Surrogate-model predictions for known or invented materials (not simulated directly)

With ML-r2SCAN shifted to the HSE06 gap, we obtain for CsTaP2O8 [P-3] a birefringence at 589 nm of 0.0172. Calculations on KAs2S4 [P-1] with ML-r2SCAN+rVV10 shifted to the HSE06 gap yield a birefringence at 589 nm of 0.51. With ML-r2SCAN+rVV10 shifted to the HSE06 gap, we obtain for TlIn3B4O12 [R-3c] a birefringence at 589 nm of 0.111. Calculations on C20H12B2Br2 [P21/c] with ML-r2SCAN+rVV10 shifted to the HSE06 gap yield a birefringence at 589 nm of 0.91. With ML-r2SCAN+rVV10 shifted to the HSE06 gap, we obtain for IrOICl [Imm2] a birefringence at 589 nm of 1.67. Calculations on Dy2H2ICl3 [P3m1] with ML-r2SCAN+rVV10 shifted to the HSE06 gap yield a birefringence at 589 nm of 0.111. With ML-r2SCAN+rVV10 shifted to the HSE06 gap, we obtain for phosphorus trifluoride [Pnma] a birefringence at 589 nm of 0.088. With ML-r2SCAN+U shifted to the HSE06 gap, we obtain for RhGaTa6O12 [Pmn21] a birefringence at 589 nm of 0.66.